ML estimates for known or invented materials

compound; symmetry; case; functional; remark; charge-state transition level (0/-) referenced to the VBM [eV]
MgS2; P1; P on S's site; ML-DD-RSH-CAM; further charges may be stable; 1.87
tetragonal MgSnAs2; #122; Ge substitutional on As (GeAs); ML-HSE06; further charges may be stable; 0.61
hexagonal NiMo4S8; #186; S-on-Mo antisite (SMo); ML-HSE06; further charges may be stable; 0.71
orthorhombic K3NbSe4; #62; N substitutional on Se (NSe); ML-r2SCAN+rVV10 with HSE06 band edges; further charges may be stable; 0.88
monoclinic CdSbP; #5; C substitutional on P (CP); ML-r2SCAN+rVV10 with HSE06 band edges; further charges may be stable; 0.01
orthorhombic BaNiS2; #63; Ge substitutional on S (GeS); ML-r2SCAN with HSE06 band edges; further charges may be stable; 1.20
monoclinic Ag2In2Te3S; #5; S-on-In antisite (SIn); ML-HSE06; further charges may be stable; 0.48
monoclinic Ba7Y2Pa2Ga4O21; #15; Mg substitutional on Ga (MgGa); ML-r2SCAN with HSE06 band edges; further charges may be stable; 1.02
chalcopyrite-type ZnSnSb2; -; Al substitutional on Sn (AlSn); ML-r2SCAN+rVV10 with HSE06 band edges; further charges may be stable; 0.01
hexagonal ZnTe; #186; Ru substitutional on Zn (RuZn); ML-HSE06; further charges may be stable; 1.42
trigonal Sr3Al3Ge2SbO14; #150; C substitutional on Sb (CSb); ML-r2SCAN with HSE06 band edges; further charges may be stable; 2.30
cubic Y2O3; #206; vacant O site (VO); ML-HSE06; further charges may be stable; 5.44
tetragonal CaTeO4; #88; Te-on-Ca antisite (TeCa); ML-r2SCAN with HSE06 band edges; further charges may be stable; 3.62
monoclinic KRaPO4; #14; O interstitial (O_i); ML-r2SCAN with HSE06 band edges; further charges may be stable; 2.97
BaMg5Bi4; P-3m1; Cr on Mg's site; ML-HSE06; further charges may be stable; 0.24
rhombohedral BaPbF6; #148; Li substitutional on Pb (LiPb); ML-DD-RSH-CAM; further charges may be stable; 4.55
hexagonal KMgP3O9; #188; Fe substitutional on Mg (FeMg); ML-HSE06; further charges may be stable; 5.81
CdP2; P43212; N on P's site; ML-DD-RSH-CAM; further charges may be stable; 1.93
tetragonal Mg2SnGeP4; #82; In substitutional on Sn (InSn); ML-r2SCAN with HSE06 band edges; further charges may be stable; 0.16
orthorhombic BaYCuTe3; #63; vacant Cu site (VCu); ML-r2SCAN+rVV10 with HSE06 band edges; further charges may be stable; 0.00
SrZn2As2; Pnma; Zn vacancy; ML-HSE06; further charges may be stable; 0.01
monoclinic Sr2In2O5; #12; N substitutional on O (NO); ML-r2SCAN with HSE06 band edges; further charges may be stable; 1.61
cubic YSc3O6; #206; Mn substitutional on Sc (MnSc); ML-HSE06; further charges may be stable; 2.52
triclinic Mg2B2O5; #2; Ge substitutional on B (GeB); ML-r2SCAN with HSE06 band edges; further charges may be stable; 3.72